# ML estimates (not first-principles results)

When K3Co4As4 (I-43m) is calculated with ML-DFT (PBEsol), the Young's modulus is 93 GPa.
We ran ML-DFT (r2SCAN) on the Os-Zn-Ga compound Os₆ZnGa₅ (P3̄m1, #164) and found that its Young's modulus is 281 GPa.
We ran ML-DFT (LDA) on ScNb₇Si₅BiTeAs₆ (Pm, #6) and found that its Young's modulus is 201 GPa.
When the Ca-Mg-In-Sn compound Ca₃Mg₃In₂₂Sn₁₁ (R3̄m, #166) is calculated with ML-DFT (r2SCAN), the Young's modulus is 28.6 GPa.